ML estimates for known or invented materials:

ML-DFT-HSE06 run on NdCuO2 (space group R-3m) finished: energy of formation = -2.4 eV/atom
ML-DFT-r2SCAN run on terbium nickel arsenide (TbNi4As2) (space group No. 136) finished: plasma frequency = 2.9 eV
ML-r2SCAN+U+rVV10 run on Nb2PoO4 (space group I41/a), (100) surface finished: surface energy = 0.8 J/m2
ML-DFT-r2SCAN run on ZrMn6Si6Rh2S3(110) surface (space group No. 99) finished: work function = 4.4 eV
ML-r2SCAN+rVV10 with HSE06 band edges run on Rh(111) on CaCO3(10−14) (calcite structure) finished: electron barrier = 4.0 eV
ML-r2SCAN+rVV10 with HSE06 band edges run on ordered Mg0.5Cd0.5Te0.5Se0.5 (space group No. 160), vanadium-on-cadmium substitution, in the growth regime where the defect forms most readily (remark: further charges may be stable) finished: formation energy with Fermi level in mid gap = 1.2 eV
ML-RPBE run on SrCaCuSn2 (space group P4/nmm), (110) surface finished: adsorption energy of H by RPBE = -0.2 eV
ML-DFT-r2SCAN run on strontium protactinium oxide (Sr5Pa3O12) (space group No. 14) finished: energy of formation = -3.5 eV/atom
ML-DFT-r2SCAN run on amorphous Mg88Al12 oxynitride with 16% N (remark: a learned potential made the glass) finished: static dielectric constant = 10
ML-DFT-HSE06 run on Te2N2O (space group No. 164), point defect N(i) (remark: further charges may be stable) finished: transition level above valence band (+1/0) = 0.7 eV
ML-r2SCAN+rVV10 run on non-crystalline Ta2O5-Bi2O3-TeO2 (24.1 mol% Bi2O3 and 21.4 mol% TeO2, balance Ta2O5) (remark: a learned potential made the glass) finished: Young's modulus = 71 GPa
ML-r2SCAN+rVV10 with HSE06 band edges run on 1L h-BN in contact with Pt(110) (remark: this method failed a lab check) finished: electron barrier = 2.9 eV
an ML model of a dielectric-dependent hybrid with spin–orbit coupling run on junction between Pb0.5Sr0.5TiO3 and Sr0.5Ca0.5Hf0.5Sn0.5O3 on a (001) SrZr0.25Ti0.75O3 substrate (remark: this method failed a lab check) finished: hole barrier from the first layer into the second = 1.7 eV
ML-DFT-HSE06 run on OsMgNdHfO6 (space group No. 4) (remark: 4f levels left out) finished: estimated band gap = 1.8 eV
ML-r2SCAN with HSE06's shift run on amorphous Hf43Ta33Al24 oxide (remark: a learned potential made the glass; this method failed a lab check) finished: estimated Tauc gap = 4.9 eV
ML-PBEsol with spin–orbit coupling run on Y-Ni-Sn compound Y3NiSn3 (space group No. 12) finished: phonon-limited resistivity at 300 K = 66 μΩ cm
ML-r2SCANh run on zinc gold gallium sulfide (ZnAuGaS3) (space group No. 8) finished: energy of formation = -0.7 eV/atom
ML-r2SCAN+rVV10 run on CaY3As4 (space group P2/c) finished: plasma frequency = 2.9 eV
ML-r2SCAN+rVV10 run on PbB2O3F2(10-10) surface (space group No. 157) finished: ionization energy = 7.0 eV
ML-r2SCAN+rVV10 with HSE06 band edges run on 1L PtSe2 in contact with HfSiS (remark: this method failed a lab check) finished: electron barrier = 0.8 eV
ML-r2SCAN+rVV10 run on calcium beryllium zinc arsenide (Ca20Be7Zn21As32) (space group No. 1) finished: energy of formation = -0.9 eV/atom
ML-DFT-r2SCAN run on Tb-Y-Zr-Ir compound Tb3YZr8Ir8 (space group No. 1) finished: plasma frequency = 2.1 eV
ML-r2SCAN with HSE06 band edges run on tribarium silicate (space group No. 140), point defect Pd(i), in the growth regime where the defect forms most readily (remark: further charges may be stable) finished: formation energy with Fermi level in mid gap = 3.6 eV
ML-DFT-r2SCAN run on non-crystalline Si0.51Al0.4Y0.09OxNy (N/(N+O) = 0.07) (remark: a learned potential made the glass) finished: formation energy = -2.9 eV/atom
ML-r2SCAN+rVV10 with HSE06 band edges run on cubic CaSe(100)/monoclinic V2O5(001) interface finished: valence offset (film less substrate) = 2.4 eV
ML-DFT-HSE06 run on non-crystalline Sb23Si77 (remark: a learned potential made the glass) finished: estimated gap without tail states = 1.7 eV
ML-r2SCAN+rVV10 run on V5AlSb2 (space group I4/mcm), (100) surface finished: work function = 4.3 eV
ML-DFT-HSE06 run on Ag2Mn4Ti3Cs2S16 (space group No. 161) finished: estimated band gap = 0.7 eV
ML-DFT-r2SCAN run on non-crystalline HfO2-TiO2-Ta2O5-ZrO2 (28.6 mol% TiO2, 9.9 mol% Ta2O5 and 6.6 mol% ZrO2, balance HfO2) (remark: a learned potential made the glass) finished: static dielectric constant = 21
ML-DFT-HSE06 run on GeSi2Se6 (space group No. 72) finished: estimated band gap = 2.1 eV
ML-DFT-r2SCAN run on Sc-Zr-Co compound Sc5ZrCo4 (space group No. 8) finished: phonon-limited resistivity at 300 K = 54 μΩ cm
ML-DFT-r2SCAN run on Ti-Co compound Ti5Co (space group No. 123) finished: shear modulus = 55 GPa